According to ML-r²SCAN with HSE06 band edges, a film of TaV2 on β-Ga2O3(100) (remark: this method failed a lab check) has an electron barrier of 0.24 eV.
According to ML-r²SCAN with HSE06 band edges, a film of RhSb on Si(100) (remark: this method failed a lab check) has an electron barrier of 0.62 eV.
According to ML-r²SCAN with HSE06 band edges, a film of VPt2 on GaAs(100) (remark: this method failed a lab check) has an electron barrier of 0.67 eV.
According to ML-r²SCAN with HSE06 band edges, a film of PtSn2 on 6H-SiC(000-1) (remark: this method failed a lab check) has an electron barrier of 1.13 eV.
At the ML-r²SCAN with HSE06 band edges level, a film of CrB on AlGaSb2(110) (remark: this method failed a lab check) shows an electron barrier of 0.28 eV.
According to ML-r²SCAN with HSE06 band edges, a film of GdSi2 on AlGaN2(000-1) (remark: this method failed a lab check; 4f levels left out) has an electron barrier of 1.84 eV.
According to ML-r²SCAN with HSE06 band edges, a film of Pt2Ge on Si(111) (remark: this method failed a lab check) has an electron barrier of 0.73 eV.
At the ML-r²SCAN with HSE06 band edges level, AuSn on Si(001), with segregated Zr (remark: this method failed a lab check) shows an electron barrier of 0.42 eV.
According to ML-r²SCAN with HSE06 band edges, a film of LaC2 on Ga2AsP(001) (remark: this method failed a lab check) has an electron barrier of 0.81 eV.
At the ML-r²SCAN with HSE06 band edges level, a film of TiGa3 on c-BN(001) (remark: this method failed a lab check) shows an electron barrier of 3.02 eV.
At the ML-r²SCAN with HSE06 band edges level, FeGe on Si(111) (remark: this method failed a lab check) shows an electron barrier of 0.44 eV.
According to ML-r²SCAN with HSE06 band edges, a film of TiCu2Al on AlGaAs2(110) (remark: this method failed a lab check) has an electron barrier of 0.69 eV.
At the ML-r²SCAN with HSE06 band edges level, a film of LaIr5 on c-BN(110) (remark: this method failed a lab check) shows an electron barrier of 2.64 eV.
At the ML-r²SCAN with HSE06 band edges level, a film of WP2 on SiGe(100) (remark: this method failed a lab check) shows an electron barrier of 0.67 eV.
At the ML-r²SCAN with HSE06 band edges level, YGa2 on AlN(0001) (remark: this method failed a lab check) shows an electron barrier of 2.40 eV.
At the ML-r²SCAN with HSE06 band edges level, Mg5Ga2 on ZnS(110) (remark: this method failed a lab check) shows an electron barrier of 1.11 eV.
At the ML-r²SCAN with HSE06 band edges level, ZrNi2Si2 on GaSb(110) (remark: this method failed a lab check) shows an electron barrier of 0.34 eV.
At the ML-r²SCAN with HSE06 band edges level, a film of ScRh on N-terminated diamond(110) (remark: this method failed a lab check) shows an electron barrier of 2.57 eV.
According to ML-r²SCAN with HSE06 band edges, Hf5Si3 on 3C-SiC(001) (remark: this method failed a lab check) has an electron barrier of 0.42 eV.
At the ML-r²SCAN with HSE06 band edges level, Hf5Si3 on Si(111), with segregated Be (remark: this method failed a lab check) shows an electron barrier of 0.45 eV.
According to ML-r²SCAN with HSE06 band edges, V3Pd on AlAs(110) (remark: this method failed a lab check) has an electron barrier of 0.75 eV.
At the ML-r²SCAN with HSE06 band edges level, YPb3 on AlN(0001) (remark: this method failed a lab check) shows an electron barrier of 2.38 eV.
At the ML-r²SCAN with HSE06 band edges level, Ti2Ga on Ge(110) (remark: this method failed a lab check) shows an electron barrier of 0.48 eV.
At the ML-r²SCAN with HSE06 band edges level, Hf5Si3 on CdSe(0001) (remark: this method failed a lab check) shows an electron barrier of -0.55 eV.
At the ML-r²SCAN with HSE06 band edges level, a film of PdGe on 6H-SiC(0001) (remark: this method failed a lab check) shows an electron barrier of 1.37 eV.
At the ML-r²SCAN with HSE06 band edges level, HfGe2 on AlGaN2(10-10) (remark: this method failed a lab check) shows an electron barrier of 1.41 eV.
At the ML-r²SCAN with HSE06 band edges level, RuB2 on AlGaN2(000-1) (remark: this method failed a lab check) shows an electron barrier of 1.23 eV.
According to ML-r²SCAN with HSE06 band edges, a film of ZrCu5 on SiGe(100) (remark: this method failed a lab check) has an electron barrier of 0.44 eV.
At the ML-r²SCAN with HSE06 band edges level, YPb2 on GaN(10-10) (remark: this method failed a lab check) shows an electron barrier of 0.77 eV.
According to ML-r²SCAN with HSE06 band edges, a film of CoSb on 4H-SiC(000-1) (remark: this method failed a lab check) has an electron barrier of 1.44 eV.
At the ML-r²SCAN with HSE06 band edges level, a film of Re2P on InGaAs2(001) (remark: this method failed a lab check) shows an electron barrier of -0.04 eV.
At the ML-r²SCAN with HSE06 band edges level, ScB12 on AlSb(001) (remark: this method failed a lab check) shows an electron barrier of 0.84 eV.